# Values estimated by a neural network for possibly hypothetical materials (not calculations)

When Cu1 O16 P4 V3 in Pm is calculated with ML-r²SCAN+U, the logarithmic volume derivative of the magnetic moment is 0.08.